# Values estimated by a neural network for known or invented materials

With ML-r²SCAN+rVV10, we obtain for hexagonal Nb₃MoSe₈ (P6₃/mmc, No. 194) an elastic shear modulus of 28.8 GPa.
With ML-r2SCAN, we obtain for BaTl3Ag2PbF11 (P-1) an elastic shear modulus of 10.9 GPa.